Surrogate-model predictions

estimated HSE06 gives interstitial Cu paired with a Cu atom at an interstitial site in alpha-quartz SiO2 (space group P3221) a binding energy for E_F pinned at mid-gap of -0.91 eV. ML-HSE06 predicts that substitutional F on the C sublattice next to Si at a C site in C (space group Fd-3m) has a pair binding energy at total charge -2 of 3.18 eV. ML-estimated HSE06 gives As on Ca's site next to Cu on Ca's site in fluorite CaF2 a binding energy (positive if they attract) (between neutral defects) of 3.07 eV. ML-predicted HSE06 predicts that a complex of Ca at a Zn site and Si replacing a Zn atom in ZnTe (space group F-43m) has a binding energy, neutral complex from neutral partners of 0.28 eV. estimated HSE06 predicts that As on S's site next to O on S's site in bulk 2H-WS2 has a binding energy of the -1 complex of 0.02 eV. estimated HSE06 gives a nearest-neighbor pair of interstitial Fe and Sr in place of one Ga atom in InGaZnO4 (space group P2/m) (an ordered alloy) a charge-conserving binding energy for Sr_Ga(-1) + Fe_i(+1) → Sr_Ga–Fe_i(0) of 0.56 eV. ML-HSE06 predicts that P at a Ge site next to a Li atom at an interstitial site in germanium has a binding energy for P_Ge(+1) + Li_i(+1) → P_Ge–Li_i(+2) of -0.38 eV. ML-predicted hybrid DFT (HSE06) gives the complex formed by substitutional vanadium on the silicon site and lithium at an interstitial site in 4H-SiC a pairing energy for neutral pair from neutral constituents (energy cost of separating the pair) of 2.3 eV. ML-estimated HSE06 predicts that Se at a N site next to Ti on the B site in bulk hexagonal BN has a E_B (neutral) of 2.69 eV. ML-HSE06 predicts that interstitial Cr next to interstitial O in zinc-blende BAs has a E_B (neutral) of 0.57 eV. estimated HSE06 gives Ge substituting for W paired with Ta replacing a W atom in bulk 2H-WSe2 a fixed-charge binding energy for Ge_W(0) + Ta_W(-1) → Ge_W–Ta_W(-1) of -0.05 eV. ML-predicted HSE06 predicts that the Ge_Zr substitutional defect immediately neighbouring Cu substituting for Zr in monoclinic ZrO2 (space group P21/c) has a complex binding energy, Cu_Zr(0) + Ge_Zr(0) → Cu_Zr–Ge_Zr(0) of 0.64 eV. ML-predicted HSE06 gives a complex of Zr replacing a Ga atom and a Cl_i interstitial in zinc-blende GaP a pair binding energy for a Fermi level at the valence band's top of 0.14 eV. estimated HSE06 predicts that a complex of one Cr atom in an interstitial position and C occupying one S site at nearest-neighbour separation in 2H-MoS2 has a binding energy (positive if they attract) (Fermi level at the conduction band's bottom) of 2.02 eV. surrogate HSE06 gives the Ga_i defect in the first coordination shell of Ga at an interstitial site in monoclinic Ga2O3 a fixed-charge binding energy (q = +2) of 0.38 eV. ML-HSE06 gives interstitial Cl next to interstitial F in Si-I a reaction energy gain for Cl_i(+1) + F_i(+1) → Cl_i–F_i(+2) of 0.17 eV. surrogate HSE06 predicts that one Mg atom in place of a host Ga atom paired with an interstitial Ni atom at nearest-neighbour distance in wurtzite GaN (space group P63mc) has a binding energy (positive if they attract) (Mg_Ga(-1) + Ni_i(0) → Mg_Ga–Ni_i(-1)) of 0.31 eV. surrogate HSE06 gives a nearest-neighbor pair of interstitial Ni and Cd on the In site in zinc-blende InP a binding energy when E_F lies at mid-gap of 0.29 eV. ML-predicted HSE06 predicts that the 1NN complex of Si occupying one Hf site with a single Ge atom replacing Si in hafnon (HfSiO4) has a defect-pair binding energy for Ge_Si(0) + Si_Hf(-2) → Ge_Si–Si_Hf(-2) of 0.55 eV. ML-estimated HSE06 predicts that a H_i interstitial beside an extra, interstitial F atom in HfZrO4 (space group Pc) (an ordered alloy) has a complex binding energy with E_F at the conduction band's bottom of 0.23 eV. ML-estimated HSE06 predicts that Cl occupying one As site paired with the Ga monovacancy at nearest-neighbour distance in zinc-blende GaAs (space group F-43m) has a binding energy of the 0 complex of 2.27 eV. ML-predicted HSE06 predicts that a nearest-neighbor pair of an extra, interstitial Ni atom and Hf substituting for In in bixbyite In2O3 (space group Ia-3) has a defect-pair binding energy for Hf_In(+1) + Ni_i(+1) → Hf_In–Ni_i(+2) of -0.47 eV. ML-HSE06 gives a nearest-neighbor pair of a F atom at an interstitial site and substitutional Zn on the Al sublattice in sapphire (Al2O3) a pair binding energy for a Fermi level at mid-gap of -0.23 eV. ML-HSE06 predicts that In occupying one Hf site directly beside Ti at a site normally held by Hf in polar orthorhombic HfO2 has a complex binding energy, In_Hf(-1) + Ti_Hf(0) → In_Hf–Ti_Hf(-1) of 0.12 eV. ML-estimated HSE06 gives a complex of hafnium replacing a lanthanum atom and an extra, interstitial manganese atom in hexagonal La2O3 (space group P-3m1) a binding energy (positive if they attract) (between neutral defects) of 1.27 eV. ML-predicted HSE06 gives a nearest-neighbor pair of substitutional Y on the Zn sublattice and In on the Zn site in zinc-blende ZnS a binding energy (positive if they attract) (In_Zn(+1) + Y_Zn(-1) → In_Zn–Y_Zn(0)) of 0.6 eV. ML-HSE06 predicts that one Nb atom in place of a host Si atom and a single Si vacancy on neighbouring sites in Si2N2O (space group Cmc21) has a pair binding energy at total charge -2 of 2.64 eV. ML-estimated HSE06 predicts that the V_As-K_i pair in zinc-blende AlAs has a reaction energy gain for v_As(-1) + K_i(+1) + 2 e⁻ → v_As–K_i(-2) of 1.25 eV. surrogate HSE06 gives a nearest-neighbor pair of a Na_Si substitution and a B_Si substitution in β-Si3N4 (space group P63/m) a complex binding energy, B_Si(0) + Na_Si(+1) → B_Si–Na_Si(+1) of 1.43 eV. ML-estimated HSE06 predicts that the As_O substitutional defect directly beside a single Se atom replacing O in rutile GeO2 (space group P42/mnm) has an association energy for As_O(+3) + Se_O(0) → As_O–Se_O(+3) of 1.35 eV. surrogate HSE06 gives F on O's site next to Li on La's site in rhombohedral LaAlO3 (space group R-3c) a binding energy (positive if they attract) (F_O(+1) + Li_La(-2) → F_O–Li_La(-1)) of 0.61 eV. ML-predicted HSE06 predicts that the Al_Ti-C_i complex in anatase TiO2 (space group I41/amd) has a binding energy for all-neutral constituents of 3.31 eV.